# Values estimated by a neural network for materials that may not exist

- KHfF5 in Amm2: ML-r²SCAN hole mass 9.9 m₀
- K7Li7Nb2Si15O42 in Ama2, #40: ML-r²SCAN+rVV10 hole mass 11.5 m₀
- Na2Cu3ZnF10 in P1: ML-r²SCAN+U hole mass 11.8 m₀
- Tl3TiOF5 in P1: ML-r²SCAN hole mass 2.22 m₀
- Li3Y3NpS8 in R-3m, #166: ML-r²SCAN hole mass 7.7 m₀
- TbMnCdO4 in P1, #1: ML-r²SCAN hole mass 1.99 m₀
- C13H18BrNO2 in P-1: ML-r²SCAN+rVV10 hole mass 10.0 m₀
- Rb3Sr2Br3Cl4 in Immm, #71: ML-r²SCAN+rVV10 hole mass 4.9 m₀
- NdCrS3 in Pnma: ML-HSE06 with spin-orbit coupling where it matters, averaged at 300 K, over all directions ⟨mh*⟩ (HSE06) 0.66 m₀
- TiTeMoSe4S3 in P-1, #2: ML-r²SCAN+rVV10 hole mass 1.24 m₀
- LiRaSb in Pnma, #62: ML-r²SCAN+rVV10 hole mass 0.45 m₀
- SrCsScTe2S in P-1, #2: ML-r²SCAN+rVV10 hole mass 1.04 m₀
- SnH3SBr3 in Pmc21, #26: ML-r²SCAN+rVV10 hole mass 0.36 m₀
- Zn5Cd10Te4Se6S5 in Cmc21: ML-r²SCAN+rVV10 hole mass 0.76 m₀
- Cs3TlCd2Cl8 in P-3m1, #164: ML-r²SCAN+rVV10 hole mass 1.75 m₀
- NaGaP in C2/m, #12: ML-r²SCAN hole mass 0.59 m₀
- Li2Ti4O9 in Pca21, #29: ML-r²SCAN hole mass 8.8 m₀
- VWF6 in R-3: ML-r²SCAN+U hole mass 9.6 m₀
- Er2Co(MoO4)2(TeO3)2 in C2/m, #12: ML-r²SCAN+U hole mass 11.0 m₀
- Si14H12F2As4Te2 in P-1, #2: ML-r²SCAN+rVV10 hole mass 1.20 m₀
- RaTi(BO3)2 in R-3m: ML-r²SCAN hole mass 1.63 m₀
- AgPdKF6 in R3, #146: ML-r²SCAN+rVV10, averaged at 300 K avg. mh* 10.3 m₀
- CsTl2PSe2S2 in P2/c: ML-HSE06 with spin-orbit coupling where it matters, averaged at 300 K, over all directions ⟨mh*⟩ (HSE06) 0.93 m₀
- MnTaO4 in P-1: ML-r²SCAN+U hole mass 3.7 m₀
- YScTe2Se2 in C2/c, carriers: holes: ML-HSE06 with spin-orbit coupling where it matters, averaged at 300 K, over all directions ⟨mh*⟩ (HSE06) 0.41 m₀
- Gd12Lu7Nb4VO38 in P-1: ML-r²SCAN hole mass 13.2 m₀
- K7O2Cl3 in P-43m, #215: ML-r²SCAN hole mass 3.4 m₀
- LiTlF4 in I41/a: ML-r²SCAN hole mass 9.0 m₀
- CaCdTe2 in P-4m2, #115: ML-r²SCAN+rVV10, without spin-orbit coupling, averaged at 300 K, over all directions avg. mh* 1.28 m₀
- Li2AgPS4 in P21/c, #14: ML-r²SCAN hole mass 1.66 m₀
- Rb2Cd2O3 in C2/m, #12: ML-r²SCAN hole mass 1.95 m₀
- RbAg2Ca2Br7 in I4/mmm, #139: ML-r²SCAN+rVV10 hole mass 1.12 m₀